Estimates for ideal, clean interfaces

Pbcn W2C(010) on P213 CoSi(111) / ML-estimated r2SCAN+rVV10 / work of separation 4.66 J/m²
ScPd3(111)/WC(10-10) interface / ML-estimated r2SCAN+rVV10 / work of separation 3.71 J/m²
RuB2(110)/Tl2PtCl6(110) interface / ML-estimated r2SCAN+rVV10 (remark: this method failed a lab check: work of separation) / work of separation 0.76 J/m²
KH(100)/Si(111) interface / ML-estimated r2SCAN+rVV10 / work of separation 0.55 J/m²
I4/m Ti5Se4(100) on R-3m Bi(01-12) / ML-estimated r2SCAN+rVV10 / work of separation 0.74 J/m²
DyH2(111)/La4Ti3O12(0001) interface / ML-estimated r2SCAN+rVV10 (remark: this method failed a lab check: work of separation) / work of separation 1.1 J/m²
Mo(100)/SrTl(100) interface / ML-estimated r2SCAN+rVV10 / work of separation 2.53 J/m²
Pm-3m HoHg(111) on P63/mmc InSe(0001) / ML-estimated r2SCAN+rVV10 (remark: this method failed a lab check: work of separation) / work of separation 1.88 J/m²
PdAs2(110)/Mo3B2(201) interface / ML-estimated r2SCAN+rVV10 / work of separation 2.97 J/m²
FeNi(001)/Mg2Si(110) interface / ML-estimated r2SCAN+rVV10 (remark: this method failed a lab check: work of separation) / work of separation 2.75 J/m²
SbI3(0001)/BeSe(111)A interface / ML-estimated r2SCAN+rVV10 / work of separation 0.4 J/m²
Hf(10-11)/LiI(100) interface / ML-estimated r2SCAN+rVV10 (remark: this method failed a lab check: work of separation) / work of separation 0.76 J/m²